The numbers that follow are not calculations or measurements: all are machine-learned estimates of what the specified method would give. Some random noise has been added.

The ML-r2SCAN data give the interfacial segregation energy (energy at the preferred interface site, taking the semiconductor interior as zero) for an extra Hf atom between lattice sites placed at the YRh2 (relaxed from COD 1537870)-on-Si(001) interface (remark: an idealized interface) as about -2.7 eV.
We consider the TiSb/Si(001) heterointerface hosting Sn on a host lattice site (remark: an idealized interface), for which the ML-r2SCAN dopant segregation energy (positive if the dopant prefers the semiconductor interior to every interface site) is -0.32 eV.
The ML-r2SCAN prediction for the segregation energy (dopant energy at the best interface site minus that inside the semiconductor) of the Al-on-Si substitution at the V3Sn (relaxed from COD 1540204)/Si(110) interface (remark: an idealized interface) is -1.6 eV.
We consider substitutional Mg at an interface site in the GdSi2 (ThSi2 type)/Si(110) stack (remark: an idealized interface), for which the ML-r2SCAN best-site segregation energy (interface minus semiconductor interior) is -3.0 eV.
For Ag on Ge(111) with one O atom in an interstitial position at the interface (remark: an idealized interface), the segregation energy (dopant energy at the best interface site minus that inside the semiconductor) expected from ML-r2SCAN is -0.63 eV.
In this work, the segregation energy per atom (most stable interface position minus a position inside the semiconductor) for the Sc5Sn3 (relaxed from COD 8104090)/Si(001) heterointerface hosting the F_i defect (remark: an idealized interface) at the ML-r2SCAN level is -3.1 eV.
Going by ML-r2SCAN, the interface segregation energy for a single Sb atom replacing Ge placed at the LaSi (FeB type)-on-Ge(110) interface (remark: an idealized interface) should be about -1.6 eV.
Method: ML-r2SCAN; property: bulk-to-interface transfer energy (dopant energy at the best interface site minus that in the semiconductor); structure: the Er5Si3/Si(111) heterointerface hosting Al at a site normally held by Si (remark: an idealized interface); value: -1.44 eV.
